Estimated by a model fitted to DFT

1. Pd(110)/SrSe(100) junction: ML-r2SCAN+rVV10 (remark: this method failed a lab check: work of separation) interfacial work of separation 1.45 J m-2
2. Hf₃Si₂(110)/hexagonal La(0001) junction: ML-r2SCAN+rVV10 interfacial work of separation 3.12 J m-2
3. Ni₃P(110)/NiSi₂(110) junction: ML-r2SCAN+rVV10 interfacial work of separation 2.49 J m-2
4. P-62m SrAs(10-10) on Pa-3 PtAs2(110): ML-r2SCAN+rVV10 interfacial work of separation 1.88 J m-2
5. LaPd₃(110)/Co₂Si(100) junction: ML-r2SCAN+rVV10 interfacial work of separation 3.64 J m-2